Within ML-r2SCAN+rVV10, ordered Bi₂Se₂.₅S₂.₅ in C2/c, No. 15 is found to have a cohesive energy per atom of 3.1 eV per atom.

Mg3GeTe4 in I-42m was studied in ML-r2SCAN+rVV10, where its cohesive energy per atom equals 3.1 eV per atom.

Within ML-r2SCAN, TiAl₉Cu₅S₂₀ in R3̄m, No. 166 is found to have a cohesive energy per atom of 4.3 eV per atom.

Within ML-r2SCAN, AuCaBa₂ in Cmcm, No. 63 is found to have a cohesive energy per atom of 2.8 eV per atom.

Within ML-r2SCAN+rVV10, Ti₂Se₂O in R3̄m, No. 166 is found to have a cohesive energy per atom of 5.5 eV per atom.

GaInAu₆Sr₂ in C2/m, No. 12 was studied in ML-r2SCAN, where its cohesive energy per atom equals 3.4 eV per atom.

Within ML-r2SCAN, Er3AlNi2Rh in P3m1 is found to have a cohesive energy per atom of 5.1 eV per atom.

TlGe₂I₅ in Pmmm, No. 47 was studied in ML-r2SCAN+rVV10, where its cohesive energy per atom equals 2.6 eV per atom.

Within ML-r2SCAN, RuCu₃Pd₄ in P4/mmm, No. 123 is found to have a cohesive energy per atom of 4.3 eV per atom.

Within ML-r2SCAN+rVV10, C₆H₄N₁₀S₂Zn in C2/c, No. 15 is found to have a cohesive energy per atom of 4.7 eV per atom.

PdIn7 in P4/mmm was studied in ML-r2SCAN, where its cohesive energy per atom equals 2.7 eV per atom.

Within ML-r2SCAN, Al₅Hf₄ in I4/mmm, No. 139 is found to have a cohesive energy per atom of 5.2 eV per atom.

Within ML-r2SCAN+rVV10, PTa₃Se₆ in P6₃/mcm, No. 193 is found to have a cohesive energy per atom of 5.2 eV per atom.

La2OTeF2 in Ibca was studied in ML-r2SCAN, where its cohesive energy per atom equals 6.1 eV per atom.

Within ML-r2SCAN, Pt₄Sr₂As₃ in I4̄m2, No. 119 is found to have a cohesive energy per atom of 4.7 eV per atom.

Within ML-r2SCAN+rVV10, Li2YScH24C8 in Imm2 is found to have a cohesive energy per atom of 3.9 eV per atom.